# Output of a DFT surrogate for materials that may not exist (not calculations)

ML-r2SCAN+rVV10 run on two-layer FeSiSe₃ slab (remark: this method failed a lab check) finished: separation energy per unit area = 0.273 J/m^2
ML-r2SCAN+rVV10 run on two-layer Ca₂N slab (remark: this method failed a lab check) finished: separation energy per unit area = 0.504 J/m^2
ML-r2SCAN+rVV10 run on two-layer HgZrAsBr slab (remark: this method failed a lab check) finished: separation energy per unit area = 0.289 J/m^2
ML-r2SCAN+rVV10 run on bilayer HfTiS6 (remark: this method failed a lab check) finished: separation energy per unit area = 0.331 J/m^2
ML-r2SCAN+rVV10 run on two-layer Nb₂LiSe₄ slab (remark: this method failed a lab check) finished: separation energy per unit area = 0.382 J/m^2
ML-r2SCAN+rVV10 run on two-layer ZrTeSe₄ slab (remark: this method failed a lab check) finished: separation energy per unit area = 0.274 J/m^2
ML-r2SCAN+rVV10 run on two-layer Zn₃In₂S₆ slab (remark: this method failed a lab check) finished: separation energy per unit area = 0.501 J/m^2
ML-r2SCAN+rVV10 run on bilayer In2I5 (group 15) (remark: this method failed a lab check) finished: separation energy per unit area = 0.187 J/m^2
ML-r2SCAN+rVV10 run on two-layer PtNb slab (remark: this method failed a lab check) finished: separation energy per unit area = 0.418 J/m^2
ML-r2SCAN+rVV10 run on two-layer WSCl slab (remark: this method failed a lab check) finished: separation energy per unit area = 0.294 J/m^2
ML-r2SCAN+rVV10 run on bilayer MnGa2S4 (remark: this method failed a lab check) finished: separation energy per unit area = 0.298 J/m^2
ML-r2SCAN+rVV10 run on bilayer TiGeSe4 (remark: this method failed a lab check) finished: separation energy per unit area = 0.320 J/m^2
ML-r2SCAN+rVV10 run on two-layer Mn₂BiTe₂ slab (remark: this method failed a lab check) finished: separation energy per unit area = 0.408 J/m^2
ML-r2SCAN+rVV10 run on two-layer InPbSe₃ slab (remark: this method failed a lab check) finished: separation energy per unit area = 0.342 J/m^2
ML-r2SCAN+rVV10 run on two-layer Na₂Pd(OH)₆ slab (remark: this method failed a lab check) finished: separation energy per unit area = 0.602 J/m^2
ML-r2SCAN+rVV10 run on two-layer Bi₂SeO₆ slab (remark: this method failed a lab check) finished: separation energy per unit area = 0.495 J/m^2
ML-r2SCAN+rVV10 run on two-layer Ta₃IrSe₈ slab (remark: this method failed a lab check) finished: separation energy per unit area = 0.342 J/m^2
ML-r2SCAN+rVV10 run on two-layer HfNI slab (remark: this method failed a lab check) finished: separation energy per unit area = 0.277 J/m^2
ML-r2SCAN+rVV10 run on bilayer GeBi2Te2S2 (remark: this method failed a lab check) finished: separation energy per unit area = 0.297 J/m^2
ML-r2SCAN+rVV10 run on two-layer TaPtTe₄ slab (remark: this method failed a lab check) finished: separation energy per unit area = 0.368 J/m^2
ML-r2SCAN+rVV10 run on two-layer AgSe₂I slab (remark: this method failed a lab check) finished: separation energy per unit area = 0.280 J/m^2
ML-r2SCAN+rVV10 run on two-layer TaNbSe₃ slab (remark: this method failed a lab check) finished: separation energy per unit area = 0.363 J/m^2
ML-r2SCAN+rVV10 run on two-layer Al₂Se₂O₅(OH)₄ slab (remark: this method failed a lab check) finished: separation energy per unit area = 0.355 J/m^2
ML-r2SCAN+rVV10 run on two-layer TaPd₂Te₃ slab (remark: this method failed a lab check) finished: separation energy per unit area = 0.367 J/m^2
ML-r2SCAN+rVV10 run on two-layer MnTe slab (remark: this method failed a lab check) finished: separation energy per unit area = 0.318 J/m^2
ML-r2SCAN+rVV10 run on two-layer InSiSe₃ slab (remark: this method failed a lab check) finished: separation energy per unit area = 0.251 J/m^2
ML-r2SCAN+rVV10 run on two-layer InOCl slab (remark: this method failed a lab check) finished: separation energy per unit area = 0.211 J/m^2
ML-r2SCAN+rVV10 run on two-layer WOsSe₄ slab (remark: this method failed a lab check) finished: separation energy per unit area = 0.352 J/m^2
ML-r2SCAN+rVV10 run on two-layer (IO)₂SO₄ slab (remark: this method failed a lab check) finished: separation energy per unit area = 0.266 J/m^2
ML-r2SCAN+rVV10 run on two-layer AgSe slab (remark: this method failed a lab check) finished: separation energy per unit area = 0.383 J/m^2
ML-r2SCAN+rVV10 run on bilayer TaAlTe3 (remark: this method failed a lab check) finished: separation energy per unit area = 0.294 J/m^2
ML-r2SCAN+rVV10 run on bilayer Pb2MgSe4 (remark: this method failed a lab check) finished: separation energy per unit area = 0.338 J/m^2